Machine-learning estimates, not calculations

crystal & theory & remark & work per unit area to separate the interface into two free surfaces [J m-2] \\
\hline
KSmS2 (0001)/dysprosium chloride (001) interface & ML-predicted r²SCAN+rVV10 & - & 0.3 \\
Ta3S2 (010)/V3B2 (100) interface & ML-predicted r²SCAN+rVV10 & - & 2.07 \\
Pb2OClF (010)/gallium arsenide (110) interface & ML-predicted r²SCAN+rVV10 & - & 0.57 \\
Fm-3m Cu(110) on I4/mmm Bi2O2Se(112) & ML-predicted r²SCAN+rVV10 & this method failed a lab check: work of separation & 1.32 \\